Estimated by a model fitted to DFT

Calculations on P4/mbm Nb3B2(100) on top of I41/amd ScVO4(100) with ML-predicted r2SCAN+rVV10 (remark: this method failed a lab check: work of separation) yield a work of separation of 2.53 J/m².
With ML-predicted r2SCAN+rVV10, we obtain for I-4 ZnAl2Se4(100) on top of P63mc GaN(11-20) a work of separation of 0.47 J/m².
Calculations on Pm-3m MgAu(100) on top of P42/mmc PtS(101) with ML-predicted r2SCAN+rVV10 (remark: this method failed a lab check: work of separation) yield a work of separation of 2.48 J/m².
Calculations on P63/mmc BaAgP(0001) on top of R-3m RbErS2(0001) with ML-predicted r2SCAN+rVV10 yield a work of separation of 0.91 J/m².
With ML-predicted r2SCAN+rVV10, we obtain for Fm-3m ScSe(100) on I41md TaP(101) a work of separation of 2.2 J/m².
Calculations on I4/mmm Hf3Te2(001) on top of P63/mmc Zn(0001) with ML-predicted r2SCAN+rVV10 yield a work of separation of 0.51 J/m².
Calculations on P63/mmc Cd(0001) on P2/c ScNbO4(110) with ML-predicted r2SCAN+rVV10 (remark: this method failed a lab check: work of separation) yield a work of separation of 0.42 J/m².
With ML-predicted r2SCAN+rVV10, we obtain for R32 Ni3S2(10-11) on P-4m2 InGaSb2(001) [zincblende (100)] (remark: this method failed a lab check: work of separation) a work of separation of 0.93 J/m².